Machine-learning estimates, not calculations

ML-r2SCAN run on 3C-silicon carbide, Si-vacancy-assisted migration of Si-site Ni, +2 charge state finished: migration barrier = 5.61 eV
ML-predicted HSE06 run on cuprite (copper(I) oxide), Hf–Na complex (Hf_Cu–Na_Cu) (remark: shallow levels aren't counted) finished: acceptor ionization energy (0/1-) = 2.01 eV
surrogate HSE06 run on monoclinic zirconium dioxide (P21/c), Na–Cr complex (Na_Zr–Cr_i) (remark: shallow levels aren't counted) finished: E(3+/2+) - E_VBM = 0.29 eV
ML-predicted HSE06 run on cassiterite (stannic oxide), Hf–Na complex (Hf_Sn–Na_Sn) (remark: shallow levels aren't counted) finished: acceptor ionization energy (0/1-) = 0.84 eV
ML-estimated HSE06 run on HfO2 (Pca21), As migration by the interstitial mechanism, polar orthorhombic, charge +1 finished: migration barrier = 1.57 eV
estimated HSE06 run on θ-aluminum oxide, interstitial Ta diffusion, +3 charge state finished: migration barrier = 1.8 eV
ML-predicted HSE06 run on carbon (Fd-3m), O–C complex (O_C–C_i) (remark: shallow levels aren't counted) finished: E(1-/2-) - E_VBM = 5.13 eV
surrogate r2SCAN run on rock-salt zirconium mononitride, Zr-vacancy-assisted migration of Zr-site Pd finished: migration barrier = 3.07 eV
surrogate HSE06 run on α-quartz SiO2 (P3221), Be on Si's site next to C on O's site finished: association energy for (Be_Si-C_O)^{×} formed from Be_Si^{×} + C_O^{×} (energy released on pairing) = 5.38 eV
ML-estimated HSE06 run on wurtzite zinc(II) oxide (P63mc), Re–Se complex (Re_Zn–Se_O) finished: association energy for (Re_Zn-Se_O)^{•} formed from Re_Zn^{•} + Se_O^{×} (energy released on pairing) = 0.16 eV
surrogate HSE06 run on cubic yttria, Ag–Ca complex (Ag_Y–Ca_Y) (remark: shallow levels aren't counted) finished: E(2-/3-) - E_VBM = 2.17 eV
surrogate r2SCAN run on diamond-cubic silicon, Si-vacancy-assisted migration of Si-site Ta, neutral finished: migration barrier = 2.12 eV
ML-estimated HSE06 run on wurtzite gallium(III) nitride (P63mc), Se–vacancy complex (Se_N–V_Ga) finished: association energy for Fermi level at the conduction band minimum (energy released on pairing) = 3.13 eV
ML-HSE06 run on bixbyite In2O3 (Ia-3), C on O's site next to a vacancy of In finished: association energy for (C_O-V_In)^{•••} formed from C_O^{••••} + V_In′ (energy released on pairing) = 6.34 eV
ML-predicted HSE06 run on zinc-blende ZnSe, interstitial Hf diffusion, +2 charge state finished: migration barrier = 1.35 eV
ML-predicted HSE06 run on β-Ga2O3 (C2/m), B on Ga's site next to Na on Ga's site (remark: shallow levels aren't counted) finished: E(1+/0) - E_VBM = 0.72 eV
surrogate HSE06 run on HfZrO4 (Pc), K on Zr's site next to a vacancy of Hf, an ordered alloy finished: association energy for (K_Zr-V_Hf)^{×} formed from K_Zr^{×} + V_Hf^{×} (energy released on pairing) = 2.36 eV
surrogate HSE06 run on zircon-type hafnium orthosilicate, Sc–Zr complex (Sc_Hf–Zr_Si) finished: association energy for (Sc_Hf-Zr_Si)^{×} formed from Sc_Hf^{×} + Zr_Si^{×} (energy released on pairing) = 0.36 eV
ML-predicted r2SCAN run on fluorite-type calcium fluoride, interstitial vanadium diffusion, +2 charge state finished: migration barrier = 2.45 eV
ML-HSE06 run on sinoite (disilicon dinitride oxide), As–Na complex (As_N–Na_Si) finished: association energy for (As_N-Na_Si)^{•} formed from As_N^{•} + Na_Si^{×} (energy released on pairing) = 4.12 eV
estimated HSE06 run on MgO (Fm-3m), Se on O's site next to a vacancy of O (remark: shallow levels aren't counted) finished: E(3+/2+) - E_VBM = 0.34 eV
ML-predicted HSE06 run on zinc-blende ZnTe, interstitial Fe diffusion, +2 charge state finished: migration barrier = 0.69 eV
estimated HSE06 run on diamond-cubic germanium, In–Be complex (In_Ge–Be_i) finished: association energy for (In_Ge-Be_i)^{•} formed from In_Ge′ + Be_i^{••} (energy released on pairing) = 0.86 eV
surrogate HSE06 run on wurtzite AlN (P63mc), C on N's site next to Sn on Al's site (remark: shallow levels aren't counted) finished: E_CBM - E(4+/1+) = 5.55 eV
estimated HSE06 run on rhombohedral LAO, Ca–Ga complex (Ca_La–Ga_La) finished: association energy for (Ca_La-Ga_La)^{••} formed from Ca_La^{•} + Ga_La^{•} (energy released on pairing) = 0.45 eV
ML-estimated HSE06 run on α-quartz germania (P3121), Ge–Ti complex (Ge_O–Ti_Ge) finished: association energy for neutral pair from neutral constituents (energy released on pairing) = 0.2 eV
ML-predicted HSE06 run on 2H-tungsten disulphide (P63/mmc), Si–Sr complex (Si_W–Sr_W) finished: association energy for neutral pair from neutral constituents (energy released on pairing) = 1.32 eV